Formula & Symmetry & Theory & Density of states at the Fermi energy [per eV per atom] \\
\hline
SrGaAs & Pnma & ML-r²SCAN+rVV10 & 0.056 \\